Estimates from a network trained on simulations (not simulated directly)

1. LiTcO4 (I41/a): ML-DFT (r2SCAN) highest zone-center longitudinal optical phonon frequency 989 1/cm
2. BaAg2SnTe4 (I222): ML-r2SCAN shifted to the HSE06 gap photon energy hν at the 1 per micron onset of direct absorption 1.20 eV
3. AgIn5Se8 (P-42m), interstitial H, in the growth that favours it most: ML-r2SCAN+rVV10 with HSE06 band edges (remark: further charges may be stable) formation energy at the VBM for charge state 0 1.39 eV
4. hexagonal nickel arsenide (10-10) contact on tetragonal Ca4Sb2O (001): ML-r2SCAN+rVV10 with HSE06 band edges (remark: this method failed a lab check) hole Schottky barrier 0.26 eV
5. Er3Ga4Zn7 (C2/m, No. 12): ML-DFT (r2SCAN) ρλ figure of merit along the worst transport axis 31.1 ×10⁻¹⁶ Ω m²
6. Mg5SbY6 (R3m, No. 160): ML-DFT (r2SCAN) magnetic moment per atom 0.002 Bohr magnetons per atom
7. Al3Ca9NiPd3 (C222, No. 21): ML-DFT (r2SCAN) saturation magnetisation μ_0M_s 0.021 T
8. amorphous Sr57Co32Hf11 oxide: ML-r2SCAN+rVV10 (remark: a learned potential made the glass) average cation coordination 5.56